Learned estimates of DFT results for known or invented materials

ML-r²SCAN+rVV10 gives a film of CdZnTe2 (001) [zincblende (100)] on IrO2 (100) (remark: this method failed a lab check) a work per unit area to separate the interface into two free surfaces of 1.2 J m⁻². ML-r²SCAN+rVV10 predicts that the Cu (111)/Ta3N5 (011) (pseudobrookite structure) interface (remark: this method failed a lab check) has a reversible work per unit area to separate the interface into two free surfaces of 1.4 J m⁻². ML-r²SCAN+rVV10 with HSE06 band edges gives an Al (100) contact on CaP (10-10) (remark: this method failed a lab check) a Φ_Bn of 0.2 eV. ML-r²SCAN+rVV10 gives In4Al3Se(105) surface (I4/mmm) a vacuum work function of 4.1 eV. ML-r²SCAN with HSE06 band edges predicts that Zr on Y's site in Y2O2Se (I4/mmm) (in the growth that favours it most) (remark: further charges may be stable) has an E_form (E_F at midgap) of -0.4 eV. ML-DFT-r2SCAN predicts that Zn4AsNF2 (I-4) has an effective mass of holes of 1.2 m_e. ML-DFT-r2SCAN predicts that TaNi4P4 (P-6m2) (remark: without LO-TO splitting) has a top zone-centre optical mode of 422 1/cm. ML-r²SCAN+rVV10 gives a dilute Cu solute in Bi (R-3m) a dissolution energy from the elemental solute of 1.6 eV. ML-DFT-r2SCAN gives amorphous HfO2 with a largely disordered Cd3Al metal gate (remark: a learned potential made the glass) a rigid work of separation of 1.3 J m⁻². ML-r²SCAN+rVV10, quasi-harmonic to first order predicts that InGa7Sb8 (F-43m) has an average linear CTE at 300 K (r2SCAN) of 7 ppm/°C. ML-DFT-r2SCAN gives Ag2MgSiTe4(103) surface (I-4) a surface energy of 0.4 J m⁻². ML-PBEsol+SOC gives Zr16V2SnGe3 (P4/m) an electron-phonon resistivity at 300 K of 172 uOhm cm. ML-r²SCAN+rVV10 gives amorphous Ga16La12Se72 (at.%) (remark: a learned potential made the glass) a density (d) of 4.9 g/cm³. ML-DFT-r2SCAN gives amorphous Si85Y9Al6 oxynitride with 66% N (remark: a learned potential made the glass) a dielectric constant κ (static) of 9. ML-r²SCAN+rVV10 with HSE06 band edges predicts that an ErMg (110) contact on CdTe (100) (remark: this method failed a lab check; 4f levels left out) has a Φ_Bn of 0.2 eV. ML-r²SCAN with HSE06 band edges gives a vacant Nb site (Va_Nb) in InNbTe4 (P2/c) (remark: further charges may be stable) an E(0/1-) - E_VBM of 0.2 eV.